K₂S₃(100) [Cmc2₁] on top of AlGaN₂(010) [Pmc2₁] [wurtzite (10-10)] by ML-r²SCAN+rVV10 (remark: this method failed a lab check) => work per unit area to separate the interface into two free surfaces 0.84 J/m²
Sn3Zn on amorphous ZrO2 with 4.5 O/nm² between them by ML-r²SCAN (remark: a learned potential made the glass; this method failed a lab check) => effective metal work function 4.52 eV
Tl dissolved in Co (hcp) at 600 K by ML-r²SCAN => ΔG_seg at grain boundaries -0.83 eV
a-In₀.₃₈Sn₀.₃₂Zn₀.₃O₁.₅₁ by ML-r²SCAN+rVV10 (remark: a learned potential made the glass) => density 6.52 g/cc